According to ML-r2SCAN meta-GGA, the (110) facet of TaMn₂NbSi₈ [P4/mmm, #123] has a work function Φ of 4.2 eV.